Estimated by a model fitted to DFT

SrMg(100) (Pm-3m) on LaOS(201) (Cmce) by surrogate r2SCAN+rVV10 (remark: this method failed a lab check: work of separation) → work of separation per unit area 2.2 J m-2
BaAu2O4(100) (I41/a) on Cu2HgSiS4(110) (Pmn21) by surrogate r2SCAN+rVV10 → work of separation per unit area 1.3 J m-2
Fm-3m Fe3Si(111) on P63/mmc Ti3SiC2(0001) by surrogate r2SCAN+rVV10 → work of separation per unit area 4.9 J m-2
BaSe3(100) (P-421m) on CdSe(111)A (F-43m) by surrogate r2SCAN+rVV10 → work of separation per unit area 0.8 J m-2
I4/mcm CoSn2(110) on Pnma BaCO3(100) by surrogate r2SCAN+rVV10 (remark: this method failed a lab check: work of separation) → work of separation per unit area 0.5 J m-2
NbAu2(10-10) (P6/mmm) on Nb3Ge(111) (Pm-3n) by surrogate r2SCAN+rVV10 → work of separation per unit area 4.6 J m-2
In(101) bonded to orthorhombic perovskite-type CaZrO3(001) by surrogate r2SCAN+rVV10 (remark: this method failed a lab check: a work of adhesion's change between two substrates) → interface separation energy 0.7 J m-2
Al(111) on YAlO3(001) (orthorhombic perovskite structure) by surrogate r2SCAN+rVV10 (remark: this method failed a lab check: a work of adhesion's change between two substrates) → interface separation energy 1.3 J m-2